Surrogate-model predictions

ML-estimated r2SCAN+rVV10 gives P4/mbm Mo3B2(201) on P63/mmc NbSe2(0001) an ideal work of separation of 1.74 J/m^2.
ML-estimated r2SCAN+rVV10 predicts that monoclinic BiVO4 (110) with a rhombohedral CdCl2 (0001) overlayer has an ideal work of separation of 0.25 J/m^2.
ML-estimated r2SCAN+rVV10 gives cubic TaC (100) with a cubic Ti3InN (100) overlayer an ideal work of separation of 3.04 J/m^2.
ML-estimated r2SCAN+rVV10 gives Pnma CoB(001) on Fm-3m ThO2(111) (remark: this method failed a lab check: work of separation) an ideal work of separation of 1.26 J/m^2.
ML-estimated r2SCAN+rVV10 gives cubic LaMg3 (110) with a cubic Cs (110) overlayer an ideal work of separation of 0.51 J/m^2.
ML-estimated r2SCAN+rVV10 predicts that cubic GeTe (100) with a cubic Cu (111) overlayer (remark: this method failed a lab check: work of separation) has an ideal work of separation of 1.6 J/m^2.
ML-estimated r2SCAN+rVV10 gives hexagonal BaAl2O4 (0001) with a cubic FeNi3 (111) overlayer (remark: this method failed a lab check: work of separation) an ideal work of separation of 1.66 J/m^2.
ML-estimated r2SCAN+rVV10 gives P4/mbm Hf3Ge2(111) on Pnma BaH2(100) (remark: this method failed a lab check: work of separation) an ideal work of separation of 1.68 J/m^2.
ML-estimated r2SCAN+rVV10 predicts that orthorhombic ZnSb (100) with a hexagonal SrCuAs (11-20) overlayer has an ideal work of separation of 1.18 J/m^2.
ML-estimated r2SCAN+rVV10 predicts that tetragonal CaMoO4 (001) with a cubic HoS (100) overlayer (remark: this method failed a lab check: work of separation) has an ideal work of separation of 1.41 J/m^2.
ML-estimated r2SCAN+rVV10 predicts that cubic CaO (100) with an orthorhombic Pt2Ge3 (201) overlayer (remark: this method failed a lab check: work of separation) has an ideal work of separation of 0.97 J/m^2.
ML-estimated r2SCAN+rVV10 predicts that rhombohedral LiRhO2 (0001) with a hexagonal Dy (10-11) overlayer (remark: this method failed a lab check: work of separation) has an ideal work of separation of 2.57 J/m^2.